Machine-learning estimates, not calculations

Pm-3m Ti3AlC(110) on P63/mmc SrIn2P2(10-10)
functional: ML-r2SCAN+rVV10
remark: this method failed a lab check: work of separation
work of separation: 1.9 J/m²